ML-r²SCAN gives AlBeZnAgTe₄ (No. 16) a constant-volume specific heat capacity at 298 K of 0.255 J g⁻¹ K⁻¹.
ML-r²SCAN gives Ba₂MoO₆Te (No. 146) a constant-volume specific heat capacity at 298 K of 0.348 J g⁻¹ K⁻¹.
ML-r²SCAN predicts that AlSr₂SbSe₆ (No. 6) has a constant-volume specific heat capacity at 298 K of 0.298 J g⁻¹ K⁻¹.
ML-r²SCAN gives GaSc₃C (No. 221) a constant-volume specific heat capacity at 298 K of 0.499 J g⁻¹ K⁻¹.
ML-r2SCAN+rVV10 gives NH₄NaPO₃F (No. 14) a constant-volume specific heat capacity at 298 K of 1.03 J g⁻¹ K⁻¹.
ML-r²SCAN predicts that Sc6Ta7Ga16 (Fm-3m) has a constant-volume specific heat capacity at 298 K of 0.257 J g⁻¹ K⁻¹.
ML-r²SCAN predicts that Nb₂CS (No. 194) has a constant-volume specific heat capacity at 298 K of 0.354 J g⁻¹ K⁻¹.
ML-r²SCAN predicts that ZnCa₅O₆ (No. 12) has a constant-volume specific heat capacity at 298 K of 0.701 J g⁻¹ K⁻¹.